Estimates from a network trained on simulations for materials that may not exist:

compound	symmetry	theory	bandgap calculated with spin–orbit coupling (SOC) [eV]
MgCuGa5	#123	ML-r²SCAN	0.00
KCa4P3	#2	ML-HSE	2.12
Mg5AgSn2	#55	ML-r²SCAN	0.00
Sr10CoSnO12	#190	ML-r2SCAN+rVV10	0.67